{"compound": "tetragonal Ba2MgGa3Sn4", "space_group": "P-4m2", "method": "ML-r2SCAN", "imaginary dielectric function ε_2 (interband only) at 1.5 eV": 19.4}
{"compound": "tetragonal Cu2Au5", "space_group": "I4/mmm", "method": "ML-r2SCAN", "root-mean-square Fermi velocity [×10⁵ m/s]": 11.6}
{"compound": "tetragonal BaLi4S2O12", "space_group": "I-42m", "method": "ML-r2SCAN", "energy harvesting figure of merit in the optimum orientation [GPa]": 1.57}
{"compound": "cubic Ra4Mn3", "space_group": "I-43d", "method": "ML-r2SCAN", "R_min at the reflectivity dip [%]": 40.7}
{"compound": "tetragonal FrLiZnSe2", "space_group": "I-4m2", "method": "ML-r2SCAN + spin-orbit coupling", "conduction-electron spin splitting [meV]": 0.0}
{"compound": "monoclinic Mo3WO12", "space_group": "C2/m", "method": "ML-optB86b-vdW", "crystallographic density D_x [g/cm^3]": 5.13}
{"compound": "hexagonal Ga(AsF4)3", "space_group": "P6_3/m", "method": "ML-r2SCAN", "∂E_g/∂p [meV/GPa]": 23}
{"compound": "monoclinic K2Cr2CeTe6", "space_group": "P2_1", "method": "ML-r2SCAN shifted to the HSE06 gap", "optical birefringence at 589 nm": 0.65}
{"compound": "hexagonal Ta2Ni3Cu", "space_group": "P6_3/mmc", "method": "ML-r2SCAN", "ρλ product along the best axis [×10⁻¹⁶ Ω m²]": 12.0}
{"compound": "schafarzikite-type MgSb2O4", "method": "ML-r2SCAN+rVV10", "crystallographic density D_x [g/cm^3]": 5.16}
{"compound": "trigonal CaPdMoO6", "space_group": "P312", "method": "ML-r2SCAN", "vibrational free energy at 600 K [meV atom⁻¹]": -41}
{"compound": "orthorhombic Mg2VN3", "space_group": "Cmc2_1", "method": "ML-r2SCAN", "highest longitudinal piezoelectric charge constant d [pC/N]": 27.7}
{"compound": "monoclinic Bi3MnS6", "space_group": "P2_1/m", "method": "ML-HSE06", "predicted smallest direct gap [eV]": 1.02}
{"compound": "monoclinic Ca9In9CuIr2", "space_group": "C2/m", "method": "ML-r2SCAN", "imaginary dielectric function ε_2 (interband only) at 0.75 eV": 43.9}
{"compound": "monoclinic Cs2Ga2TeSe3", "space_group": "C2/c", "method": "ML-r2SCAN+rVV10", "vibrational free energy at 600 K [meV atom⁻¹]": -234}
{"compound": "LaSc3PaBi9O22", "space_group": "P-1", "method": "ML-r2SCAN and HSE06", "total infrared intensity [km/mol]": 37791}